Values estimated by a neural network (not calculations).

Calculations on Hg₂ZnTe₂S (space group #36) with ML-r²SCAN+rVV10 yield a vibrational free energy at 100 K of 11 meV atom⁻¹. Calculations on PdIr2Si2 (space group I4/mmm) with ML-r²SCAN yield a vibrational free energy at 298 K of -5 meV atom⁻¹. Calculations on HfP (space group Fm-3m) with ML-GGA-PBEsol yield an elastic modulus (E) of 213 GPa. With ML-r²SCAN, we obtain for Mg₂Ag₉In (space group #123) an Im ε_inter at ħω = 1 eV of 10. Calculations on PCu4Al7O16 (space group P1) with ML-r²SCAN+U yield a volume of 9.7 Å³/atom. With ML-r²SCAN+U, we obtain for CaNi(TeO₄)₂ (space group #2) (evaluated at temperature T = 300 K) a heat-capacity-weighted anharmonic phonon linewidth as a percentage of frequency of 2.4. With ML-r²SCAN, we obtain for IrMo (space group #221) an unscreened Drude plasma energy of 8.4 eV. With ML-r²SCAN, we obtain for Ca2TiZn2Ge4 (space group Pmm2) an Im ε_inter at ħω = 3 eV of 18. With ML-r²SCAN, we obtain for Mg₂ScMn₃Zn₂Pd₈ (space group #166) an Im ε_inter at ħω = 1.5 eV of 14. With ML-r²SCAN+U, we obtain for Bi₂MnGaO₆ (space group #146) an estimated SOC-corrected band gap of 0.8 eV. With ML-r²SCAN, we obtain for CuInSi₂P₄ (space group #150) a Debye temperature from the mean lattice vibrational frequency of 529 K. With ML-r²SCAN shifted to the HSE06 gap, we obtain for Ba₂RaAl₁₂Po₂₄ (space group #12) a static refractive index n(0) of 3.0. Calculations on C₂₃H₄₀N₂O₅ (space group #1) with ML-r²SCAN+rVV10 shifted to the HSE06 gap yield a real refractive index (589 nm) of 1.6. With ML-r²SCAN+rVV10 with HSE06 band edges, we obtain for a Ti-for-Mg substitution (Ti_Mg) in MgZn₄InGaO₈ (space group #160) (remark: further charges may be stable) a (+1/0) CTL below the CBM of 0.1 eV. With ML-r²SCAN, we obtain for PrPO₄ (praseodymium(III) phosphate) (space group #88) (evaluated at temperature T = 300 K) a κL at 100 nm grain size of 5 W m-1 K-1. Calculations on Ba₇CaMg₁₆N₁₆ (space group #56) with ML-r²SCAN yield a total IR intensity of 24971 km/mol.